Estimated by a model fitted to DFT

| crystal | method | work of separation [J/m²] |
|---|---|---|
| trigonal CaSb₂O₆(101̄2)/cubic Rb₂TeCl₆(100) stack | ML-predicted r2SCAN+rVV10 | 0.34 |
| body-centered tetragonal In(001)/fcc Pt(100) stack | ML-predicted r2SCAN+rVV10 | 3.82 |